Learned estimates of DFT results for known or invented materials:

Within ML-r2SCAN, tetragonal MgZnRhCl6 (space group P4_2nm) (at 300 K) is found to have an isotopically pure lattice thermal conductivity of 2.31 W m⁻¹ K⁻¹.
Within ML-r2SCAN, Ca12SiGe3H8 (space group Pnma) (at 300 K) is found to have an isotopically pure lattice thermal conductivity of 1.60 W m⁻¹ K⁻¹.
trigonal LaBeAl4CuS9 (space group P3m1) (at 300 K) was studied in ML-r²SCAN+rVV10, where its isotopically pure lattice thermal conductivity equals 3.8 W m⁻¹ K⁻¹.
Within ML-r2SCAN, monoclinic Gd2OSF2 (space group C2) (at 300 K) is found to have an isotopically pure lattice thermal conductivity of 3.9 W m⁻¹ K⁻¹.
orthorhombic lead aluminate (space group Ama2) was studied in ML-r2SCAN, where its mean κ_lat at 300 K with no phonon–isotope scattering (r2SCAN phonon BTE) equals 2.36 W m⁻¹ K⁻¹.
Within ML-r²SCAN+U+rVV10, orthorhombic Ti2Sn3O10 (space group Fdd2) (at 300 K) is found to have an isotopically pure lattice thermal conductivity of 5.1 W m⁻¹ K⁻¹.
monoclinic Ga2TiF8 (space group C2/m) (at 300 K) was studied in ML-r²SCAN+U, where its isotopically pure lattice thermal conductivity equals 2.64 W m⁻¹ K⁻¹.
orthorhombic Na3B6O10Br (space group Pnma) (at 300 K) was studied in ML-r2SCAN, where its isotopically pure lattice thermal conductivity equals 1.74 W m⁻¹ K⁻¹.
Ag3Au3Nb2Se8 (space group R3m) was studied in ML-r2SCAN, where its mean κ_lat at 300 K with no phonon–isotope scattering (r2SCAN phonon BTE) equals 0.83 W m⁻¹ K⁻¹.
Within ML-r2SCAN, hexagonal CsInS2 (space group P6_3/mmc) (at 300 K) is found to have an isotopically pure lattice thermal conductivity of 2.18 W m⁻¹ K⁻¹.
Within ML-r2SCAN, CdSnN2 (space group Pna21) (temperature: 300) is found to have a mean κ_lat at 300 K with no phonon–isotope scattering (r2SCAN phonon BTE) of 29.1 W m⁻¹ K⁻¹.
Within ML-r²SCAN+rVV10, cubic HgBe3S4 (space group P-43m) (temperature: 300) is found to have a mean κ_lat at 300 K with no phonon–isotope scattering (r2SCAN phonon BTE) of 9.5 W m⁻¹ K⁻¹.
Within ML-r2SCAN, tetragonal zinc germanate (space group P4_122) (temperature: 300) is found to have a mean κ_lat at 300 K with no phonon–isotope scattering (r2SCAN phonon BTE) of 11.3 W m⁻¹ K⁻¹.
Ag2TmGaTe2S2 (space group C2) (temperature: 300) was studied in ML-r2SCAN, where its mean κ_lat at 300 K with no phonon–isotope scattering (r2SCAN phonon BTE) equals 0.47 W m⁻¹ K⁻¹.
LuAu3O6 (space group Cmmm) was studied in ML-r²SCAN+rVV10, where its mean κ_lat at 300 K with no phonon–isotope scattering (r2SCAN phonon BTE) equals 13.2 W m⁻¹ K⁻¹.
monoclinic Cs7Ba7Ta7Mo2RuSe32 (space group P2_1/m) was studied in ML-r²SCAN+rVV10, where its mean κ_lat at 300 K with no phonon–isotope scattering (r2SCAN phonon BTE) equals 0.37 W m⁻¹ K⁻¹.